Ti4Mn36As3P23 (P2/m) was studied in ML-DFT (r2SCAN), where its modulus of rigidity equals 68 GPa.
tetragonal Ca₂Pt₃AgSn₄ (P-4m2, tetragonal) was studied in ML-DFT (r2SCAN), where its modulus of rigidity equals 17.6 GPa.